Surrogate-model predictions

Q: What does ML-estimated r2SCAN+rVV10 give for Ta(111) on top of AlInP2(001) [zincblende (100)] (remark: this method failed a lab check: work of separation)?
A: The work of separation is 3.5 J/m².

Q: What does ML-estimated r2SCAN+rVV10 give for Y3Ge5(011) on top of Cu2ZnSnSe4(100) (remark: this method failed a lab check: work of separation)?
A: The work of separation is 1.5 J/m².

Task: estimate the ML-estimated r2SCAN+rVV10 result for P6/mmm TaB2(10-12) on Pm-3m TiIr3(100).
Answer: work of separation 5.3 J/m²

Task: estimate the ML-estimated r2SCAN+rVV10 result for WN(0001) on top of YNbO4(22-1) (remark: this method failed a lab check: work of separation).
Answer: work of separation 2.1 J/m²

Task: estimate the ML-estimated r2SCAN+rVV10 result for P21/m Ir4Si5(001) on Fm-3m PbS(100) (remark: this method failed a lab check: work of separation).
Answer: work of separation 1.4 J/m²

Task: estimate the ML-estimated r2SCAN+rVV10 result for WTe2(001) on top of NiSb(0001).
Answer: work of separation 1.4 J/m²

Q: What does ML-estimated r2SCAN+rVV10 give for PtCoO2(0001) on top of Rb2O(110) (remark: this method failed a lab check: work of separation)?
A: The work of separation is 1.8 J/m².

Q: What does ML-estimated r2SCAN+rVV10 give for TiN(100) on top of HoMg(100)?
A: The work of separation is 2 J/m².

Q: What does ML-estimated r2SCAN+rVV10 give for P63/mmc TiSe(10-10) on F-43m AlSb(110) (remark: this method failed a lab check: work of separation)?
A: The work of separation is 0.6 J/m².

Q: What does ML-estimated r2SCAN+rVV10 give for Pd5B2(201) on top of PtS(110) (remark: this method failed a lab check: work of separation)?
A: The work of separation is 2.2 J/m².

Q: What does ML-estimated r2SCAN+rVV10 give for R-3c AlF3(10-11) on Pnma Sr2Ge(001)?
A: The work of separation is 1.3 J/m².

Q: What does ML-estimated r2SCAN+rVV10 give for Nd2O3(01-11) on top of YCuS2(001)?
A: The work of separation is 0.9 J/m².

Q: What does ML-estimated r2SCAN+rVV10 give for Ta(110) on top of LiPb(11-20)?
A: The work of separation is 2.2 J/m².

Q: What does ML-estimated r2SCAN+rVV10 give for Th(100) on top of SiTe2(10-10)?
A: The work of separation is 2.7 J/m².

Task: estimate the ML-estimated r2SCAN+rVV10 result for Pnma PdSi(011) on P3121 B2O3(01-11) (remark: this method failed a lab check: work of separation).
Answer: work of separation 0.4 J/m²

Q: What does ML-estimated r2SCAN+rVV10 give for the interface between CoAl(110) and HfGeO4(001) (scheelite type) (remark: this method failed a lab check: a work of adhesion's change between two substrates)?
A: The work of separation is 1.6 J/m².